Values estimated by a neural network for materials that may not exist (not calculations)

Crystal  Symmetry  Theory  Magnetisation μ_0M [T]
Cu2HfO4  #166  ML-r2SCAN  0.023
Mn2InSbO6  #1  ML-HSE06  0.001
C3H8MnN2O6  Pna21  ML-r2SCAN+U  0.028
Li9Al13Cr6O30  #2  ML-r2SCAN+U  0.004